Machine-learning estimates for real and hypothetical materials

LaInO₃/BaₓPb₁₋ₓZrO₃ (x = 0.5) grown on PbHf₀.₅Sn₀.₅O₃(001); an ML model of a dielectric-dependent hybrid + spin-orbit coupling (remark: this method failed a lab check); conduction band step from LaInO₃ to Ba₀.₅Pb₀.₅ZrO₃ -0.20 eV
amorphous Si56Zn22Ca14P8 oxide; ML-r2SCAN with HSE06's shift (remark: a learned potential made the glass; this method failed a lab check); estimated Tauc gap energy E_T 5.35 eV
Fm-3m CaO(100) on Pnma CaSnO3(010); ML-r2SCAN+rVV10 with HSE06 band edges; valence band step from CaSnO₃ to CaO 0.39 eV
monoclinic RhTi₅N₆ in No. 9; ML-r²SCAN; Drude plasma energy ħΩ_p 3.28 eV
Th₂N₂Te(101)/AlInN₂(010) [wurtzite (10-10)] heterojunction; ML-r2SCAN+rVV10 with HSE06 band edges; valence band step from AlInN₂ to Th₂N₂Te 1.39 eV
monolayer ZrSe2 on Td-MoTe2; ML-r2SCAN+rVV10 with HSE06 band edges (remark: this method failed a lab check); φ_Bn 0.24 eV
S₃₉Te₆₁ glass; ML-r2SCAN+D3 (remark: a learned potential made the glass); per-atom formation energy 0.10 eV per atom
AgNbO₃/SrTiO₃ grown on PrScO₃(001); an ML model of a dielectric-dependent hybrid + spin-orbit coupling (remark: this method failed a lab check); conduction band step from AgNbO₃ to SrTiO₃ 0.60 eV
Al₃Mo/a-ZrO₂; ML-r²SCAN (remark: a learned potential made the glass); unrelaxed work of separation 1.90 J/m2
rhombohedral Gd₂H₄Se in No. 166; ML-r²SCAN; hole effective mass 0.308 m_e
TeO₂(101)–Mo(110) interface; ML-r2SCAN+rVV10 (remark: this method failed a lab check); separation work 2.87 J/m2
monoclinic Y₈Sc₂₃CrO₄₈ in No. 3, Y self-interstitial (Yᵢ), in the growth regime where the defect forms most readily; ML-r2SCAN with HSE06 band edges (remark: further charges may be stable); defect formation energy E^f for a mid-gap Fermi level 2.82 eV
Pb₃W/a-ZrO₂; ML-r²SCAN (remark: a learned potential made the glass); unrelaxed work of separation 0.32 J/m2
tetragonal rubidium tetrachloroplatinate in No. 123, interstitial Cl diffusion, ion charge: -1, path: the easiest; ML-r2SCAN+rVV10 on a learned potential's paths; activation barrier for hopping 0.78 eV
CdS₁₋ₓSeₓ (x = 0.5625)/AlSb grown on Hg₀.₃₁₂₅Cd₀.₆₈₇₅S(001); ML-HSE06 + spin-orbit coupling (remark: this method failed a lab check); valence band step from AlSb to CdS₀.₄₃₇₅Se₀.₅₆₂₅ -1.52 eV
orthorhombic V₃Mn₄Ge in No. 47, germanium–vanadium anti-site defect pair, charge: 0; ML-r²SCAN; formation energy of a close antisite pair 0.28 eV